the interface of PbHfO3 with KNbO3, (001) orientation, at the in-plane lattice constant of BiSc0.25In0.75O3 was studied in an ML model of a dielectric-dependent hybrid+SOC (remark: this method failed a lab check), where its ΔE_c (second layer relative to the first layer) equals -1.32 eV.